Rough figures, taken from calculations and perturbed at random

The (N_B–V_B) defect complex in h-boron nitride [P6_3/mmc] was studied in approximate HSE06 (remark: the host may rearrange around N_B–v_B(-3); N_B–v_B(-3) may not be converged; v_B(-3) may not be converged; v_B can rearrange into a lower defect), where its binding energy (positive if they attract) (N_B(0) + v_B(-3) → N_B–v_B(-3)) equals 1.18 eV.
The (C_Ga–Sc_Ga) defect complex in GaN (gallium mononitride) was studied in approximate HSE06, where its binding energy (positive if they attract) (Fermi level at mid-gap) equals 0.33 eV.